Surrogate-model predictions

monoclinic Ga2O3, Cd_Ga-Li_i complex / surrogate DFT-HSE06 (remark: shallow levels aren't counted) / transition level above valence band (+1/0): 0.54 eV
corundum Al2O3, vacancy-assisted diffusion of substitutional niobium on aluminum sites, q = -1 / ML-predicted DFT-HSE06 / migration barrier: 2.74 eV
o-HfO2 (Pca21), I_O-Fe_i complex / ML-predicted DFT-HSE06 / binding energy (positive if they attract) (between neutral defects): 0.6 eV
c-In2O3, Ge_In-C_i complex / ML-predicted DFT-HSE06 / binding energy (positive if they attract) (Ge_In(+1) + C_i(+2) → Ge_In–C_i(+3)): 0.24 eV
α-quartz SiO2, Sc_Si-Sr_Si complex / surrogate DFT-HSE06 / binding energy (positive if they attract) (Sc_Si(-1) + Sr_Si(-1) → Sc_Si–Sr_Si(-2)): -0.02 eV
zincblende AlAs (F-43m), Na_Al-F_i complex / ML-DFT-HSE06 / binding energy (positive if they attract) (Na_Al(-1) + F_i(-1) → Na_Al–F_i(-2)): 0.37 eV
4H-SiC, Ge_C-Si_C complex / estimated DFT-HSE06 / binding energy (positive if they attract) (Ge_C(+1) + Si_C(+1) → Ge_C–Si_C(+2)): 0.75 eV
wurtzite AlN, I_N-Mn_Al complex / estimated DFT-HSE06 (remark: shallow levels aren't counted) / transition level below conduction band (0/-1): 0.64 eV
α-SnO, C_Sn-Nb_Sn complex / estimated DFT-HSE06 / binding energy (positive if they attract) (between neutral defects): 0.31 eV
Si-I, hydrogen interstitial complexed with the vanadium interstitial / surrogate DFT-HSE06 (remark: shallow levels aren't counted) / transition level above valence band (+1/0): 0.65 eV
GeO2 (P42/mnm), Br migration by the interstitial mechanism, rutile, charge +1 / ML-DFT-r2SCAN / migration barrier: 0.58 eV
rutile SnO2, Be_Sn-V_Sn complex / ML-predicted DFT-HSE06 (remark: shallow levels aren't counted) / transition level above valence band (-1/-2): 1.87 eV
bulk 2H-MoS2, Ni_i diffusion, q = +1 / ML-DFT-r2SCAN / migration barrier: 0.68 eV
wurtzite ZnO (P63mc), As on Zn's site next to interstitial H / ML-DFT-HSE06 (remark: shallow levels aren't counted) / transition level above valence band (+4/+2): 0.71 eV
beta-Si3N4 (P63/m), P on N's site next to interstitial O / surrogate DFT-HSE06 (remark: shallow levels aren't counted) / transition level above valence band (+3/+2): 0.5 eV
ZB GaAs, Ge_Ga-V_As complex / ML-DFT-HSE06 / binding energy (positive if they attract) (Ge_Ga(+1) + v_As(-1) + e⁻ → Ge_Ga–v_As(-1)): 0.97 eV